Surrogate-model predictions

estimated r2SCAN+rVV10 run on Fm-3m DyH2(111) on Fm-3m Rh(110) finished: work of interfacial separation = 3.4 J/m2
estimated r2SCAN+rVV10 run on rock-salt PaN(100)/cubic ZrRh₃(100) interface finished: work of interfacial separation = 4.5 J/m2
estimated r2SCAN+rVV10 run on cubic YP(100)/hexagonal CuAlO₂(10-10) interface (remark: this method failed a lab check: work of separation) finished: work of interfacial separation = 0.7 J/m2
estimated r2SCAN+rVV10 run on orthorhombic AuSn₄(110)/cubic V₃Si(110) interface finished: work of interfacial separation = 3.4 J/m2
estimated r2SCAN+rVV10 run on Pnnm PtGe2(110) on Pnma Ni2Si(101) finished: work of interfacial separation = 2.6 J/m2
estimated r2SCAN+rVV10 run on rhombohedral Bi(0001)/antiperovskite Ti₃InN(111) interface finished: work of interfacial separation = 1.2 J/m2
estimated r2SCAN+rVV10 run on TaN(10-10) [P-62m]/monoclinic Sc₂Si₂O₇(110) interface (remark: this method failed a lab check: work of separation) finished: work of interfacial separation = 2.5 J/m2
estimated r2SCAN+rVV10 run on fcc Rh(100)/tetragonal Mo₂B(101) interface finished: work of interfacial separation = 5.8 J/m2
estimated r2SCAN+rVV10 run on I41md NbP(101) on P42/nmc HgI2(001) (remark: this method failed a lab check: work of separation) finished: work of interfacial separation = 1.2 J/m2
estimated r2SCAN+rVV10 run on orthorhombic IrSi(010)/ε-GaSe(0001) interface (remark: this method failed a lab check: work of separation) finished: work of interfacial separation = 0.6 J/m2
estimated r2SCAN+rVV10 run on I4/mcm V5Si3(100) on Fm-3m LaBi(100) finished: work of interfacial separation = 2.3 J/m2
estimated r2SCAN+rVV10 run on hexagonal Ti(10-11)/α-CdP₂(100) interface (remark: this method failed a lab check: work of separation) finished: work of interfacial separation = 2.5 J/m2
estimated r2SCAN+rVV10 run on delafossite PtCoO₂(0001)/orthorhombic NiSi(111) interface finished: work of interfacial separation = 5.8 J/m2
estimated r2SCAN+rVV10 run on Im-3m Na(100) on Pm-3m CsPbF3(100) (remark: this method failed a lab check: work of separation) finished: work of interfacial separation = 0.5 J/m2
estimated r2SCAN+rVV10 run on Ca(001) deposited on quartz-type SiO₂(0001) (remark: this method failed a lab check: a work of adhesion's change between two substrates) finished: work of separation (WoS) = 0.3 J/m2
estimated r2SCAN+rVV10 run on cubic LaMg(100)/cubic Laves phase HfMo₂(111) interface finished: work of interfacial separation = 3 J/m2
estimated r2SCAN+rVV10 run on Li(110) deposited on C49-type TiSi₂(001) (remark: this method has passed no lab check, and failed one on pairs that react) finished: work of separation (WoS) = 1.8 J/m2
estimated r2SCAN+rVV10 run on orthorhombic V₂C(010)/trirutile MgTa₂O₆(101) interface (remark: this method failed a lab check: work of separation) finished: work of interfacial separation = 2 J/m2
estimated r2SCAN+rVV10 run on P63/mmc Zr(10-11) on Fm-3m PbS(110) (remark: this method failed a lab check: work of separation) finished: work of interfacial separation = 2.5 J/m2
estimated r2SCAN+rVV10 run on cubic Ca(100)/trigonal Ni₂In₃(0001) interface finished: work of interfacial separation = 2.1 J/m2
estimated r2SCAN+rVV10 run on Cmcm ZrGe2(010) on I4/mmm Sr3Ti2O7(001) (remark: this method failed a lab check: work of separation) finished: work of interfacial separation = 2.4 J/m2
estimated r2SCAN+rVV10 run on Fm-3m K2O(110) on P42/ncm AuI(001) finished: work of interfacial separation = 0.5 J/m2
estimated r2SCAN+rVV10 run on hexagonal Zr₃Al₃C₅(0001)/orthorhombic BiTi₈O₇(010) interface finished: work of interfacial separation = 2.1 J/m2
estimated r2SCAN+rVV10 run on Pt(111) deposited on Nb₂C(01−12) (remark: this method has passed no lab check, and failed one on pairs that react) finished: work of separation (WoS) = 4.7 J/m2